Estimates, from a fitted model

Columns: ML-estimated bandgap [eV]; ML-estimated temperature of fusion [K]; ML-estimated enthalpy of formation ΔH_f [eV/atom]; ML-estimated thermal conductivity [W m⁻¹ K⁻¹]; ML-estimated Debye temperature θ_D [kelvin]
NbAg<sub>3</sub>Te<sub>4</sub> (No. 215) | 1.45 1000 -0.26 1.15 143
Al0.95Ga0.05Se (P63/mmc) | 2.37 1300 -0.95 8.8 243
In<sub>2</sub>IrS<sub>14</sub>Pb<sub>8</sub> | 0.99 1100 -0.49 0.68 183
Al<sub>0.84</sub>In<sub>0.16</sub>N | 4.49 2300 -1.37 15.4 760
Cs<sub>2</sub>SeI<sub>6</sub> | 1.30 710 -0.77 0.416 103
Sm<sub>4</sub>S<sub>3</sub>O<sub>4</sub> | 2.61 1900 -3.16 3.32 324
In0.798Sc0.042Te | 0.64 890 -0.44 0.56 157
Ag<sub>3</sub>Sb<sub>0.5</sub>As<sub>0.5</sub>S<sub>3</sub> | 1.90 760 -0.18 0.251 135
AgInTi<sub>3</sub>O<sub>8</sub> | 2.78 1600 -2.65 2.12 463
Li<sub>2</sub>BiP<sub>2</sub>Te<sub>7</sub> (No. 15) | 0.67 750 -0.33 0.72 162
NiBi2RuO6 | 0.89 1300 -1.24 2.17 312
H<sub>9</sub>Li<sub>2</sub>Re | 5.00 550 -0.20 2.57 367
BiO<sub>0.3</sub>S<sub>0.7</sub>Br | 1.84 760 -0.74 0.69 150
RbNbS<sub>2</sub>O<sub>7</sub> | 3.77 940 -1.98 1.62 283
K4LiFeCl4O14 | 3.48 630 -0.99 1.47 283
SiO1.8S0.2 | 6.97 1400 -2.91 4.94 524
HgCrSe<sub>4</sub> (No. 62) | 0.85 980 -0.38 1.05 174
BaGd<sub>2</sub>O<sub>4</sub> | 4.92 2300 -3.56 1.76 345
LiYRu<sub>2</sub>O<sub>6</sub> | 0.29 1600 -2.05 3.46 464
Zn0.3Hg0.7Te | 0.28 1000 -0.27 1.03 154
RbEu<sub>2</sub>Br<sub>5</sub> | 3.23 940 -2.31 0.82 145
Sr2ZnAs2 | 1.30 1500 -1.05 1.52 272
Rb<sub>1.8</sub>LiMo<sub>2</sub>H<sub>1.2</sub>O<sub>8</sub> (No. 164) | 4.33 880 -2.05 1.35 242
Ce3PO3Se (Pmn21) | 1.19 2200 -3.11 2.21 307
Zr0.1Mn2Sn0.9O4 | 3.06 1800 -2.09 4.31 465
MgTi<sub>2</sub>(VO<sub>5</sub>)<sub>2</sub> (No. 14) | 2.56 1500 -2.86 2.83 561
Sm<sub>2</sub>VNiO<sub>6</sub> | 0.88 2000 -2.97 2.17 429
InSiS | 1.65 1100 -0.54 7.1 252
PbSb<sub>0.9</sub>As<sub>0.1</sub>O<sub>2</sub>Br | 2.69 910 -1.30 0.67 186
Ge<sub>0.97</sub>Sn<sub>0.03</sub>O<sub>2</sub> | 4.59 1400 -1.94 25.4 524
Cd<sub>0.74</sub>Mg<sub>0.26</sub>Se | 2.30 1400 -0.90 3.19 194
La<sub>2</sub>V<sub>2</sub>BrO<sub>9</sub> | 3.39 1600 -2.85 2.23 361